Machine-learning estimates, not calculations

We ran estimated HSE06 on the N-on-Si substitution adjacent to a vacancy left by a missing Si atom in SiGe, ordered as zinc blende (the real alloy is random) (remark: shallow levels aren't counted) and found that its ε(0/-1) above the valence band maximum is 0.38 eV. When a nearest-neighbor pair of a Mn interstitial and Si in place of one B atom in h-BN is calculated with ML-predicted HSE06, the equilibrium binding energy at the valence band's top is -1.67 eV. We ran ML-estimated HSE06 on the Ca_Zr-K_i complex in zircon, ZrSiO4 and found that its binding energy of the +1 complex is 0.56 eV. We ran ML-estimated HSE06 on the Mo_Al-Sn_Al pair in w-AlN and found that its energy released by the reaction Mo_Al(+2) + Sn_Al(+1) → Mo_Al–Sn_Al(+3) is -1.01 eV.